Estimated by a model fitted to DFT

We ran estimated r2SCAN+rVV10 on Cmcm CaAg(111) on P63/mmc Co(10-10) and found that its work of separation is 2.46 J/m².
We ran estimated r2SCAN+rVV10 on a BaMoO$_3$(110)/TlInSe$_2$(211) stack (remark: this method failed a lab check: work of separation) and found that its work of separation is 0.84 J/m².
We ran estimated r2SCAN+rVV10 on a ThNi$_2$(0001)/NdHg(111) stack and found that its work of separation is 3.01 J/m².
We ran estimated r2SCAN+rVV10 on a Ti$_3$Al(20-21)/Ti$_5$Al$_2$C$_3$(0001) stack and found that its work of separation is 4.2 J/m².
We ran estimated r2SCAN+rVV10 on a ScPtSb(110)/AuI(001) stack and found that its work of separation is 0.59 J/m².
We ran estimated r2SCAN+rVV10 on C2/m TaAs2(10-1) on P42/mnm CrO2(100) and found that its work of separation is 1.14 J/m².
We ran estimated r2SCAN+rVV10 on a MgAg(100)/Sr$_3$SiO(010) stack (remark: this method failed a lab check: work of separation) and found that its work of separation is 0.96 J/m².
When a MoSi$_2$(101)/SrTl(100) stack is calculated with estimated r2SCAN+rVV10, the work of separation is 2.23 J/m².
We ran estimated r2SCAN+rVV10 on Ir(001) on NbSi2(11−21) (C40 structure) (remark: this method has passed no lab check, and failed one on pairs that react) and found that its work of separation is 5.3 J/m².
When a Ni$_3$B(010)/K$_3$Sb(0001) stack is calculated with estimated r2SCAN+rVV10 (remark: this method failed a lab check: work of separation), the work of separation is 1.16 J/m².
We ran estimated r2SCAN+rVV10 on a WSi$_2$(110)/Sb(0001) stack and found that its work of separation is 1.85 J/m².
We ran estimated r2SCAN+rVV10 on Fm-3m Mg2Sn(111) on F-43m GaAs(110) and found that its work of separation is 0.68 J/m².
We ran estimated r2SCAN+rVV10 on the PtSi(011) (MnP type)–Ni(111) interface (remark: this method has passed no lab check, and failed one on pairs that react) and found that its work of separation is 3.57 J/m².
When a Re(0001)/Ta$_2$Ni(110) stack is calculated with estimated r2SCAN+rVV10, the work of separation is 5.59 J/m².
When P4/mmm MnIr(110) on F-43m ZnSe(111)A is calculated with estimated r2SCAN+rVV10 (remark: this method failed a lab check: work of separation), the work of separation is 1.79 J/m².
We ran estimated r2SCAN+rVV10 on a Zr$_2$Si(101)/Nb$_3$B$_2$(110) stack and found that its work of separation is 4.57 J/m².